Machine-learning estimates, not calculations

| formula | method | remark | interfacial work of separation [J m-2] |
|---|---|---|---|
| film of Ta2AlC(0001) on LuPd(100) | surrogate r2SCAN+rVV10 | - | 3.8 |
| P63/mmc La(0001) on F-43m HoNiSb(110) | surrogate r2SCAN+rVV10 | this method failed a lab check: work of separation | 2.2 |
| film of Ru2Si(001) on ScSb(100) | surrogate r2SCAN+rVV10 | - | 2.2 |
| YB6(111) covered by In(101) | surrogate r2SCAN+rVV10 | this method has passed no lab check, and failed one on pairs that react | 0.9 |
| Pm-3m BaNbO3(110) on P4/mmm TiAlN2(001) [rock salt (100)] | surrogate r2SCAN+rVV10 | - | 1.7 |
| Pm-3m TbMg(110) on R-3m Ti5Al2C3(0001) | surrogate r2SCAN+rVV10 | - | 2.7 |
| film of Ag2BaS2(10-11) on SmSI(0001) | surrogate r2SCAN+rVV10 | - | 0.3 |
| film of TaB(111) on RuO2(101) | surrogate r2SCAN+rVV10 | - | 4.2 |
| Fm-3m Au(100) on C2/c LiTa3O8(110) | surrogate r2SCAN+rVV10 | this method failed a lab check: work of separation | 0.4 |
| film of ScSb(100) on Ba2ZnO3(001) | surrogate r2SCAN+rVV10 | this method failed a lab check: work of separation | 1.1 |
| P63/mmc Ta4AlC3(0001) on Pm-3m ThRh3(111) | surrogate r2SCAN+rVV10 | - | 4.6 |
| P63/mmc RhTe(10-11) on Fm-3m NaCl(100) | surrogate r2SCAN+rVV10 | this method failed a lab check: work of separation | 0.3 |
| film of TiSi2(001) (Fddd) on IrF3(01-12) | surrogate r2SCAN+rVV10 | this method failed a lab check: work of separation | 2.3 |
| film of Si(110) on SrTiO3(100) | surrogate r2SCAN+rVV10 | - | 1.5 |
| film of CrB(010) on TaC(100) | surrogate r2SCAN+rVV10 | - | 3.8 |
| film of YCu5(0001) on SiO2(101) (P4_12_12) | surrogate r2SCAN+rVV10 | this method failed a lab check: work of separation | 1.5 |
| film of Tl(10-10) on GaAs(100) | surrogate r2SCAN+rVV10 | this method failed a lab check: work of separation | 0.8 |
| film of Cr3C(001) on tetragonal HfO2(101) | surrogate r2SCAN+rVV10 | this method failed a lab check: work of separation | 2.6 |
| film of Zr3Te(110) on Pd(110) | surrogate r2SCAN+rVV10 | - | 5.6 |
| film of ScPd3(100) on Ba2NF(10-14) | surrogate r2SCAN+rVV10 | this method failed a lab check: work of separation | 1.9 |
| film of Au(111) on SiO2(001) (P4_12_12) | surrogate r2SCAN+rVV10 | this method failed a lab check: work of separation | 1 |
| film of Mg(0001) on Hf5Al3N(10-10) | surrogate r2SCAN+rVV10 | - | 2 |
| film of BaPd(010) on Nb4O5(100) | surrogate r2SCAN+rVV10 | - | 1.8 |
| film of ScAl3(110) on AuSn4(110) | surrogate r2SCAN+rVV10 | - | 1.9 |